Ca2Zn2ThSi3O12 (I41/acd, no. 142) | ML-DFT (r2SCAN) | optical birefringence 0.01
Te16SeO47 (C2) | ML-hybrid DFT (HSE06) | optical birefringence 0.05
Mg7Fe2O9 (C2/m, no. 12) | ML-HSE06, on the structure from r2SCAN+U, of the electrons alone, at long wavelengths | optical birefringence 0.02
La2Po3 (Immm, no. 71) | ML-DFT (r2SCAN) | optical birefringence 0.28
Sr2SnF8 (Cm, no. 8) | ML-hybrid DFT (HSE06) | optical birefringence 0.02
CaMnHf2Se6 (R3m, no. 160) | ML-r2SCANh, of the electrons alone, at long wavelengths | optical birefringence 0.29
Sr16SnV7O32 (P-1, no. 2) | ML-hybrid DFT (HSE06) | optical birefringence 0.10
Ti2SnO6 (P-31m, no. 162) | ML-r2SCANh, of the electrons alone, at long wavelengths | optical birefringence 0.22